# A fitted model's guesses for known or invented materials

We ran ML-DFT-r2SCAN on amorphous Si82Ta18 oxynitride with 40% N (remark: a learned potential made the glass) and found that its formation energy is -2.1 eV/atom.

We ran ML-DFT-r2SCAN on AlB2FMg2Y2 in Cm, monoclinic and found that its estimated band gap is 0.0 eV.

When a-La2O3-HfO2-Ta2O5 (molar ratio 29.9:50.7:19.4) is calculated with ML-r²SCAN+rVV10 (remark: a learned potential made the glass), the Young's modulus is 101 GPa.

When KMoTe2 in P-1, triclinic is calculated with ML-r²SCAN, quasi-harmonic to first order, the mean linear thermal expansion at 300 K by r2SCAN is 17 10⁻⁶/K.

We ran ML-DFT-r2SCAN on Co4Ge4La3 in I4/mmm, tetragonal and found that its formation energy is -0.5 eV/atom.

When AlBaFO4Sr2 in I4/mcm, tetragonal is calculated with ML-DFT-r2SCAN, the electron effective mass is 1.2 m_e.

We ran ML-r²SCAN+rVV10 on AgZnPS4 in Pna21 (remark: without LO-TO splitting) and found that its highest zone-center phonon is 552 cm-1.

When BIrNi2Sn in P4/mmm, tetragonal is calculated with ML-DFT-r2SCAN, the shear modulus is 61 GPa.